stack with a mixed oxide of magnesium (50%) and samarium (50%) between amorphous SiO₂ and amorphous HfO₂ by ML-r2SCAN meta-GGA (remark: a learned potential made the glass; this method failed a lab check; the HfO2 is largely crystalline) => change in threshold voltage -0.430 V
Sb(0001) on ZnAl2O4(001) (spinel structure) by ML-r2SCAN+rVV10 (remark: this method failed a lab check) => work of separation (WoS) 0.36 J m-2